{"formula": "Sr₃InIrO₆", "sg": "R3̄c, no. 167", "xc": "ML-r2SCAN", "mean phonon frequency [cm-1]": 287}
{"formula": "Zr₃Sc₄Al₄GeO₂₀", "sg": "R3, no. 146", "xc": "ML-r2SCAN", "mean phonon frequency [cm-1]": 412}
{"formula": "RbAg₂FeNb₂O₈", "sg": "P3̄, no. 147", "xc": "ML-r2SCAN+U", "mean phonon frequency [cm-1]": 303}
{"formula": "Tl2Nb6TiCl18", "sg": "R-3", "xc": "ML-r2SCAN+U", "mean phonon frequency [cm-1]": 186}
{"formula": "MnCr₂TaO₈", "sg": "R3, no. 146", "xc": "ML-r2SCAN+U", "mean phonon frequency [cm-1]": 404}
{"formula": "TiNbSi₄As₅O₂₃", "sg": "R3c, no. 161", "xc": "ML-r2SCAN", "mean phonon frequency [cm-1]": 464}
{"formula": "Pt₂Ti₄VN₄", "sg": "P2/m, no. 10", "xc": "ML-r2SCAN", "mean phonon frequency [cm-1]": 329}
{"formula": "SrNiMo₂O₈", "sg": "R3̄, no. 148", "xc": "ML-r2SCAN+U", "mean phonon frequency [cm-1]": 364}
{"formula": "indium(II) oxide", "sg": "Pbca, no. 61", "xc": "ML-r2SCAN", "mean phonon frequency [cm-1]": 276}
{"formula": "NdAg₂BiW₄O₁₆", "sg": "P1, no. 1", "xc": "ML-r2SCAN", "mean phonon frequency [cm-1]": 345}
{"formula": "GaFe₂O₄Cl", "sg": "P4/mmm, no. 123", "xc": "ML-r2SCAN", "mean phonon frequency [cm-1]": 341}
{"formula": "V₃Ge", "sg": "Pm3̄n, no. 223", "xc": "ML-r2SCAN", "mean phonon frequency [cm-1]": 207}
{"formula": "Sr₂SnCeO₆", "sg": "P2₁/c, no. 14", "xc": "ML-r2SCAN", "mean phonon frequency [cm-1]": 281}
{"formula": "NaN3", "sg": "C2/m", "xc": "ML-r2SCAN", "mean phonon frequency [cm-1]": 515}
{"formula": "Ca₂AgSbS₄", "sg": "Fmm2, no. 42", "xc": "ML-r2SCAN", "mean phonon frequency [cm-1]": 161}
{"formula": "ZnNiGeO4", "sg": "Pnma", "xc": "ML-r2SCAN+U", "mean phonon frequency [cm-1]": 367}
{"formula": "Gd3GaO", "sg": "Pnma", "xc": "ML-r2SCAN", "mean phonon frequency [cm-1]": 152}
{"formula": "Rb2PaF7", "sg": "C2/c", "xc": "ML-r2SCAN", "mean phonon frequency [cm-1]": 215}
{"formula": "Sr₃Mg₂Cu₂As₄", "sg": "P3̄m1, no. 164", "xc": "ML-r2SCAN", "mean phonon frequency [cm-1]": 152}
{"formula": "AsTe", "sg": "R3̄m, no. 166", "xc": "ML-r2SCAN+rVV10", "mean phonon frequency [cm-1]": 110}
{"formula": "Cd₄Zn₃Si₃O₁₂Se", "sg": "P4̄3n, no. 218", "xc": "ML-r2SCAN", "mean phonon frequency [cm-1]": 382}
{"formula": "Na₃LaBi₂", "sg": "P3̄m1, no. 164", "xc": "ML-r2SCAN", "mean phonon frequency [cm-1]": 105}
{"formula": "BaBiO₂", "sg": "R3̄m, no. 166", "xc": "ML-r2SCAN", "mean phonon frequency [cm-1]": 196}
{"formula": "Pr3Tm9As4Se8", "sg": "P-4", "xc": "ML-r2SCAN", "mean phonon frequency [cm-1]": 128}
{"formula": "iron(III) tellurate", "sg": "I4̄m2, no. 119", "xc": "ML-r2SCAN", "mean phonon frequency [cm-1]": 386}
{"formula": "Gd3Sc2TiBi3O14", "sg": "P21/c", "xc": "ML-r2SCAN", "mean phonon frequency [cm-1]": 304}
{"formula": "CoRuO₄", "sg": "Pnma, no. 62", "xc": "ML-r2SCAN+U", "mean phonon frequency [cm-1]": 383}
{"formula": "barium orthoplumbate", "sg": "I4/mmm, no. 139", "xc": "ML-r2SCAN", "mean phonon frequency [cm-1]": 223}
{"formula": "Cs₂MgCl₄O₅", "sg": "P4/nbm, no. 125", "xc": "ML-r2SCAN+U", "mean phonon frequency [cm-1]": 277}
{"formula": "alpha-hafnium chloronitride", "xc": "ML-r2SCAN+rVV10", "mean phonon frequency [cm-1]": 301}
{"formula": "Fe2W2O7", "sg": "C2/m", "xc": "ML-r2SCAN+U", "mean phonon frequency [cm-1]": 350}
{"formula": "AgVMoTeO₈", "sg": "P2/c, no. 13", "xc": "ML-r2SCAN", "mean phonon frequency [cm-1]": 362}